## melt-quenched amorphous Se₀.₇₉Sb₀.₂₁
ML-r²SCAN+rVV10 results
remark: a learned potential made the glass
dens.: 4.8 g cm⁻³

## melt-quenched amorphous InAlOx (In:Al = 54:46)
ML-r²SCAN+rVV10 results
remark: a learned potential made the glass
dens.: 5.3 g cm⁻³